{"formula": "Ru (0001)/MgB-terminated aluminium diboride-type MgB2 (10−14)", "xc": "ML-r2SCAN+rVV10", "remark": "this method failed a lab check", "W_sep [J m⁻²]": 3.55}
{"formula": "Zn0.49In0.31Ge0.2O1.35 glass", "xc": "ML-r2SCAN+rVV10", "remark": "a learned potential made the glass", "elastic modulus (E) [GPa]": 93}
{"formula": "PdLaF7", "sg": "#14", "xc": "ML-DFT-r2SCAN", "conduction-band effective mass [m₀]": 12.0}
{"formula": "Ni2MgLa4O9", "sg": "#1", "xc": "ML-r2SCAN+rVV10", "formation energy per atom [eV atom⁻¹]": -2.99}
{"formula": "Pm-3m MgAu(111) on Cmc21 Bi2SiO5(100)", "xc": "ML-r2SCAN+rVV10 with HSE06 band edges", "remark": "this method failed a lab check", "n-type Schottky barrier height [eV]": 0.77}
{"formula": "Si0.83Zr0.13Al0.04O1.98 glass", "xc": "ML-r2SCAN+rVV10", "remark": "a learned potential made the glass", "elastic modulus (E) [GPa]": 67}
{"formula": "Ga2Ca2O2S3", "sg": "#164", "xc": "ML-r2SCAN+rVV10", "remark": "without LO-TO splitting", "maximum zone-center phonon frequency (no LO-TO splitting) [cm^-1]": 780}
{"formula": "Ca4Y3Mg8Sc9", "sg": "P-4m2", "case": "(112) surface", "xc": "ML-DFT-r2SCAN", "surface energy σ [J m⁻²]": 0.96}